These notes report only estimates from a machine-learned model of what the named methods would give, not calculations or measurements. Some random noise has been added.

The ML-estimated HSE06 hybrid DFT number for the binding energy (energy cost of separating the pair) for neutral pair from neutral constituents of Au on Al's site next to interstitial F in zinc-blende AlAs (F-43m) is 0.6 eV.
The ML-estimated HSE06 hybrid DFT binding energy for neutral pair from neutral constituents (isolated defects minus complex) for a defect pair of an Ag interstitial defect and a Fe interstitial defect (Ag<sub>i</sub>–Fe<sub>i</sub>) in cubic yttrium(III) oxide (#206) is 0.4 eV.
With exchange and correlation described by ML-estimated HSE06 hybrid DFT, the pair binding energy (energy released on pairing) for neutral pair from neutral constituents for Fe_Mg–Nᵢ in magnesium monoxide is 4.6 eV.
The short answer is that the ML-estimated HSE06 hybrid DFT pairing energy (neutral pair from neutral constituents, isolated defects minus complex) for a complex of a substitutional chromium impurity at the lanthanum site and a substitutional bismuth impurity at the lanthanum site (Cr_La–Bi_La) in hexagonal La2O3 (P-3m1, No. 164) is about 0.48 eV.
Here the binding energy Eb (> 0 is attractive) for neutral defects for As on Al's site next to P on Al's site in α-Al2O3 (R-3c) is given by ML-estimated HSE06 hybrid DFT as about 2.66 eV.
The pair binding energy (neutral defects, positive means attraction) that ML-estimated HSE06 hybrid DFT assigns to Pd in an interstitial position adjacent to a Cr-for-Ge substitution in quartz-type germanium dioxide is 3.6 eV.
For the Ag interstitial neighboring substitutional Ti in cubic diamond (C), ML-estimated HSE06 hybrid DFT gives the binding energy E<sub>b</sub> for neutral pair from neutral constituents (> 0 is attractive) as 2.47 eV.
